The numbers that follow are not calculations or measurements: all are machine-learned estimates of what the specified method would give. Some random noise has been added.

Method: surrogate r2SCAN+rVV10; property: relaxed separation energy per unit area; structure: a layer of Ga(010) on a substrate of TiSi(001) (FeB structure) with Ti at a coverage of 1.11 ML sandwiched between them (remark: this method has passed no lab check, and failed one on pairs that react); value: 3.5 J/m2.
The short answer is that the surrogate HSE06 neutral-interstitial binding energy for the vacancy-dopant cluster Se3V in Ge with the Li_i defect attached is 1.8 eV.
Next is Ti at an interstitial site in the interfacial region of ScGe (CrB type)/Ge(001) (remark: an idealized interface), where surrogate r2SCAN puts the segregation energy (dopant energy at the best interface site minus that inside the semiconductor) at -1.2 eV.
For one F atom in an interstitial position where amorphous Ga2O3 meets Si3Ge(001) (remark: an idealized interface; a learned potential made the glass), the dopant segregation energy expected from surrogate r2SCAN is -1.5 eV.
The neutral-state binding energy for the 1NN complex of interstitial Co with the Ag-on-Si substitution in Si, according to surrogate HSE06, is about 1.47 eV.
Note that the surrogate r2SCAN segregation energy (energy change on moving the dopant from inside the semiconductor to its most stable interface site) for Ni on Si(001) with a single N interstitial at the interface (remark: an idealized interface) is -1.9 eV.
Within surrogate r2SCAN+rVV10, the interfacial work of separation for the Pd(111)/HfO2(210) (polar orthorhombic hafnia structure) stack with B at an areal density of 4.4 nm^-2 between the layers (remark: this method failed a lab check: a work of adhesion's change between two substrates) comes to 1.7 J/m2.
In this work, the work of separation after relaxation for Mo(110) in contact with TaN-ended ε-Fe2N-type Ta2N(11-21) across an interface containing 2.9 N atoms per square nanometre (remark: this method has passed no lab check, and failed one on pairs that react) at the surrogate r2SCAN+rVV10 level is 3.99 J/m².
Going by surrogate HSE06, the trapping energy (energy released when the neutral cluster binds one more neutral interstitial) for one Ag atom in an interstitial position held at a vacancy decorated with two Sn on adjacent substitutional sites in Ge should be 2.7 eV.
If surrogate HSE06 is used for interstitial O as a nearest neighbour of N at a site normally held by O in ZrSiO4, the resulting pair dissociation energy (energy needed to split the neutral pair into isolated neutral defects) is 2.1 eV.
With surrogate HSE06, the binding energy (drop in energy from two distant neutral defects to one neutral pair) for the Sb-on-O substitution with S at an interstitial site as its nearest neighbour in rutile TiO2 is about 1.94 eV.
Here the interface segregation energy (lowest-energy interface site minus semiconductor bulk site) for a substitutional Bi atom at the interface of VNi2Ga on SiGe(110) (remark: an idealized interface) is given by surrogate r2SCAN as -0.6 eV.
The surrogate r2SCAN+rVV10 value of the relaxed separation work for the Cu(111)/Pd2Si(0001) (Fe2P structure) interface with B at 0.50 monolayer coverage (remark: this method has passed no lab check, and failed one on pairs that react) is 3.3 J/m2.
The surrogate r2SCAN relaxed adhesion energy (work per area to split the interface, minimized over which surface keeps the impurity) for ReB2(11-20) (rhenium diboride structure) coated with Os(0001), with C at 1/4 monolayer coverage at the boundary (remark: not checked against measurements) is 4.4 J/m2.
Based on surrogate r2SCAN, the separation energy per unit area (after relaxation, impurity kept on the side that minimizes the energy) for V(110) on V-ended V2AlC(0001) (211 MAX structure) with 6.1 atoms of B per square nanometre where the two meet (remark: not checked against measurements) is estimated at 5.9 J/m².
